Machine-learning estimates for materials that may not exist

At the ML-r2SCAN+rVV10 and r2SCAN level, sodium barium strontium telluride (Na6Ba2SrTe6) [#36] shows a highest infrared intensity among the vibrational modes of 360 km/mol.
At the ML-r2SCAN+U and HSE06 level, VSb3(PO4)6 [#1] shows a highest infrared intensity among the vibrational modes of 4359 km/mol.
According to ML-r2SCAN+rVV10 and r2SCAN, CaCdS2 [R-3m] has a highest infrared intensity among the vibrational modes of 1078 km/mol.
At the ML-r2SCAN+rVV10 and r2SCAN level, CuC2SH2I [#2] shows a highest infrared intensity among the vibrational modes of 106 km/mol.
According to ML-r2SCAN, Y5N3Te3 [Cmcm] has a highest infrared intensity among the vibrational modes of 4128 km/mol.
According to ML-r2SCAN+U and HSE06, thorium magnesium telluride (ThMg3Te9) [#9] has a highest infrared intensity among the vibrational modes of 461 km/mol.
According to ML-r2SCAN+rVV10 and r2SCAN, C24H20BRb [#121] has a highest infrared intensity among the vibrational modes of 280 km/mol.
According to ML-r2SCAN, indium gallium fluoride (In2GaF9) [#150] has a highest infrared intensity among the vibrational modes of 805 km/mol.